Estimates, from a fitted model

# ML-estimated volume per atom [Å³]
TlSbBa2S6 is 28
lanthanum magnesium arsenide (La3Mg2As6) is 24
Ca3Pd6Sb5O16F is 14.4
lanthanum manganese arsenide (La3MnAs5) is 24
CoH3HoO7P is 9.8
Sr2NiAs2O8 is 14.2
CrSb0.21As0.79 is 16.4
terbium platinum nitride (Tb4PtN) is 23
rubidium scandium telluride (RbScTe2) is 34
Ba3Ta6Ge4O23 is 14.2
TlO4N4H2 is 12.5
Li2PdGeO5 is 10.4
S14H18CrI6N2 is 18.8
SrGa2S4 is 24
RbAsH2F4 is 15.1
SbHO2 is 13.6
strontium titanium zinc silicide (Sr3Ti2Zn3Si5) is 21
K3InS3O12 (Cc) is 14.7
TlHgS is 26
Ti16H4S2Cl2F6 is 12.8
BaIr2Ge0.05Si3.95O6 is 14.2
iron yttrium oxide (Fe0.98Y0.02O) is 10.2
NaDyH4I2O9 is 12.5
EuH4Se2NO8 is 11.8
Au2PbAs2 is 22
Ba3ScB2.4Ga0.6O9 (P6_3cm) is 13.3
Ta2Ru3Ga2 is 14.9
Eu4Fe2S4I5 is 29
LiGa5Ge2O12 is 11.1
K6OS5.9Se0.1Ti2 is 28
H8HgN6C2Se2 is 12.3
Rb4GeTa4S12 is 25